These notes report only estimates from a machine-learned model of what the named methods would give, not calculations or measurements. Some random noise has been added.

We consider substitutional B on the Si site sitting between the amorphous Y₂O₃ film and the Si (001) surface (remark: an idealized interface; a learned potential made the glass), for which the ML-estimated r²SCAN segregation energy (dopant energy at the best interface site minus that inside the semiconductor) is about -0.3 eV.
For a nearest-neighbor Sr_Si–Mo_i pair in Si, ML-estimated HSE gives the pairing energy for neutral pair from neutral constituents (positive if bound) as 2.75 eV.
In this work, the binding energy (positive if they attract) (between neutral defects) for a Nb–vacancy defect pair (Nb(Ge)–Vac(Ge)) in zincblende SiGe (compositionally ordered alloy) at the ML-estimated HSE level is 2.79 eV.
Note on In substituting for Si at the Si (001) face beneath a layer of amorphous Al₀.₆Ti₀.₄O₁.₇ (remark: an idealized interface; a learned potential made the glass): best-site segregation energy (interface minus semiconductor interior) with ML-estimated r²SCAN is about 0.12 eV.
We consider a pair of adjacent defects in single-layer WS₂ comprising one Fe atom adsorbed on the sheet and an adsorbed Au atom, for which the ML-estimated HSE neutral-state binding energy is about 2.3 eV.
If you need the segregation energy per atom (most stable interface position minus a position inside the semiconductor) for an extra C atom between lattice sites where CaSi meets SiGe (001) (remark: an idealized interface), ML-estimated r²SCAN gives about -1.8 eV.
In ML-estimated HSE, the pairing energy (isolated neutral defects minus neutral pair, positive if bound) associated with a complex of Ca on the W sublattice and a vacancy on the W sublattice at nearest-neighbour separation in single-layer WSe₂ is 0.62 eV.
ML-estimated r²SCAN best-site segregation energy (interface minus semiconductor interior) for one Sc atom in an interstitial position at the SiGe (001) face beneath a layer of Sr₅Ge₃ (remark: an idealized interface): about -1.41 eV.
The short answer is that the ML-estimated HSE binding energy (positive if they attract) (between neutral defects) for a Cd-for-Al substitution neighboring a Te-for-O substitution in θ-aluminium oxide is 1.18 eV.
